crystal	symmetry	system	method	remark	formation energy (charge 0, Fermi level at VBM) [eV]
cubic MgSe (magnesium selenide)	Fm-3m, No. 225	N substitutional on Se, at the chemical potential limit most favorable to the defect	ML-r²SCAN with HSE06 band edges	further charges may be stable	2.43
orthorhombic Rb2AgNbO4	Fddd, No. 70	Nb on the Ag site, at the chemical potential limit most favorable to the defect	ML-r²SCAN+rVV10 with HSE06 band edges	further charges may be stable	4.96
monoclinic AgBi2Se3Cl	P2_1/m, No. 11	Sr substitutional on Ag, at the chemical potential limit most favorable to the defect	ML-r²SCAN+rVV10 with HSE06 band edges	further charges may be stable	1.94
InGa3N4	Cm	interstitial H, in the growth that favours it most	ML-r²SCAN with HSE06 band edges	further charges may be stable	2.07
hexagonal Sr4Nb2O9	P6_3/m, No. 176	Ti substitutional on Nb, at the chemical potential limit most favorable to the defect	ML-r²SCAN with HSE06 band edges	further charges may be stable	0.94
hexagonal AgCd2GaTe4	P-6m2, No. 187	Ga on the Cd site, at the chemical potential limit most favorable to the defect	ML-r²SCAN with HSE06 band edges	further charges may be stable	0.64
tetragonal BeCsP2	I-42d, No. 122	Cs on the P site, at the chemical potential limit most favorable to the defect	ML-r²SCAN with HSE06 band edges	further charges may be stable	3.12
MnSe	C2/m	Se vacancy, in the growth that favours it most	ML-r²SCAN+rVV10 with HSE06 band edges	further charges may be stable	2.10
cubic ZnSe (zinc(II) selenide)	F-43m, No. 216	Li substitutional on Zn, at the chemical potential limit most favorable to the defect	ML-r²SCAN with HSE06 band edges	further charges may be stable	1.04
orthorhombic Ag2MgSnS4	Pmn2_1, No. 31	Ag vacancy, at the chemical potential limit most favorable to the defect	ML-r²SCAN with HSE06 band edges	further charges may be stable	1.21
orthorhombic Ca2MgAs2	Cmc2_1, No. 36	Se substitutional on As, at the chemical potential limit most favorable to the defect	ML-r²SCAN+rVV10 with HSE06 band edges	further charges may be stable	1.37
cubic Y3Cu3As4	I-43d, No. 220	As vacancy, at the chemical potential limit most favorable to the defect	ML-r²SCAN with HSE06 band edges	further charges may be stable	2.71
Hf3Fe4Bi4	I-42m	In on Bi's site, in the growth that favours it most	ML-r²SCAN with HSE06 band edges	further charges may be stable	0.86
MgCaSn2As4	I-4	Al on Mg's site, in the growth that favours it most	ML-r²SCAN+rVV10 with HSE06 band edges	further charges may be stable	0.91
orthorhombic Ag2HfTeSe2	Cmc2_1, No. 36	Hf vacancy, at the chemical potential limit most favorable to the defect	ML-r²SCAN+rVV10 with HSE06 band edges	further charges may be stable	1.95
tetragonal MgGa2SiN4	I-42m, No. 121	Mn substitutional on Mg, at the chemical potential limit most favorable to the defect	ML-r²SCAN with HSE06 band edges	further charges may be stable	0.14
monoclinic GdSb3Te6	Cm, No. 8	Gd on the Sb site, at the chemical potential limit most favorable to the defect	ML-r²SCAN+rVV10 with HSE06 band edges	further charges may be stable	0.15
rhombohedral Zn3InGaO6	R3m, No. 160	Eu substitutional on Zn, at the chemical potential limit most favorable to the defect	ML-r²SCAN with HSE06 band edges	further charges may be stable	1.33
sinoite (disilicon dinitride oxide)	-	H interstitial defect, at the chemical potential limit most favorable to the defect	ML-r²SCAN with HSE06 band edges	further charges may be stable	3.36
cubic La2O3 (lanthanum(III) oxide)	Ia-3, No. 206	Eu substitutional on La, at the chemical potential limit most favorable to the defect	ML-r²SCAN with HSE06 band edges	further charges may be stable	0.26
orthorhombic Si (elemental silicon)	Cmcm, No. 63	Ti at a substitutional site, at the chemical potential limit most favorable to the defect	ML-r²SCAN with HSE06 band edges	further charges may be stable	2.66
cubic Cu3AuSeS	I2_13, No. 199	S on the Se site, at the chemical potential limit most favorable to the defect	ML-r²SCAN with HSE06 band edges	further charges may be stable	-0.02
monoclinic HfSe3 (hafnium triselenide)	P2_1/m, No. 11	F substitutional on Se, at the chemical potential limit most favorable to the defect	ML-r²SCAN+rVV10 with HSE06 band edges	further charges may be stable	1.81
GaAl3P4	P-43m	Zn on Ga's site, in the growth that favours it most	ML-r²SCAN with HSE06 band edges	further charges may be stable	1.31
KInAs4	Pnma	interstitial In, in the growth that favours it most	ML-r²SCAN with HSE06 band edges	further charges may be stable	2.57
orthorhombic Er2HfS5	Pnma, No. 62	Mg substitutional on Er, at the chemical potential limit most favorable to the defect	ML-r²SCAN with HSE06 band edges	further charges may be stable	1.38
orthorhombic SeO2 (selenium(IV) oxide)	Pbca, No. 61	N substitutional on O, at the chemical potential limit most favorable to the defect	ML-r²SCAN+rVV10 with HSE06 band edges	further charges may be stable	3.90
tetragonal PtSe	P4_2/mbc, No. 135	I substitutional on Se, at the chemical potential limit most favorable to the defect	ML-r²SCAN with HSE06 band edges	further charges may be stable	2.24
tetragonal KMg2LaTe4	I-42m, No. 121	K on the Mg site, at the chemical potential limit most favorable to the defect	ML-r²SCAN+rVV10 with HSE06 band edges	further charges may be stable	1.48
rhombohedral Sr7Hf(BO3)6	R-3, No. 148	Sc substitutional on B, at the chemical potential limit most favorable to the defect	ML-r²SCAN with HSE06 band edges	further charges may be stable	1.37
NiHf11O24	P-1	interstitial O, in the growth that favours it most	ML-r²SCAN with HSE06 band edges	further charges may be stable	2.51
tetragonal YMgAsO	P4/nmm, No. 129	O on the As site, at the chemical potential limit most favorable to the defect	ML-r²SCAN with HSE06 band edges	further charges may be stable	2.04